{"compound": "single-layer Bi₂Te₃ supported on ZrC(100)", "method": "ML-r2SCAN+rVV10", "work of adhesion W_adh for rigid separation [J/m2]": 0.51}
{"compound": "single-layer MoSi₂N₄ supported on HfN(100)", "method": "ML-r2SCAN+rVV10", "work of adhesion W_adh for rigid separation [J/m2]": 0.83}